Surrogate-model predictions

* Pm-3m FeCo(110) on F-43m CuI(110): surrogate r²SCAN+rVV10 (remark: this method failed a lab check: work of separation) interfacial work of separation 1.5 J/m2